Machine-learning estimates, not calculations

monoclinic HfO2, substitutional S on the O site paired with Mo substituting for Hf at nearest-neighbour distance by estimated HSE06 => energy lowering upon pairing, Mo_Hf(-3) + S_O(-1) → Mo_Hf–S_O(-4) 1.21 eV
crystalline InGaZnO4, with Ga and Zn ordered in rows, Cd on In's site next to Mg on Zn's site by surrogate HSE06 => neutral binding energy 0.03 eV
β-Si3N4, one C atom in an interstitial position as a nearest neighbour of the O_i defect by estimated HSE06 => association energy for C_i(+2) + O_i(0) → C_i–O_i(+2) 1.91 eV
2H-MoS2 [P63/mmc], Al atom occupying a Mo site paired with a Li atom at an interstitial site by surrogate HSE06 => binding energy (positive if they attract) (Al_Mo(-2) + Li_i(+1) → Al_Mo–Li_i(-1)) 0.98 eV